Estimated by a model fitted to DFT

ML-DFT-HSE06 gives a beryllium substitutional on molybdenum next to a bromine substitutional on sulfur in molybdenite (molybdenum disulfide) in P6_3/mmc (remark: shallow levels aren't counted) a charge-state transition level (−/2−) referenced to the VBM of 0.71 eV.
surrogate DFT-HSE06 gives a scandium substitutional on hafnium next to a selenium substitutional on oxygen in monoclinic hafnium oxide in P2_1/c (remark: shallow levels aren't counted) a charge-state transition level (3+/+) referenced to the VBM of 1.48 eV.
ML-predicted DFT-HSE06 predicts that P on B's site next to W on B's site in h-BN in P63/mmc (remark: shallow levels aren't counted) has a charge-state transition level (2+/+) referenced to the VBM of 2.24 eV.
estimated DFT-HSE06 gives F on O's site next to interstitial Mn in ZrSiO4 in I41/amd (remark: shallow levels aren't counted) a charge-state transition level (+/0) referenced to the VBM of 4.85 eV.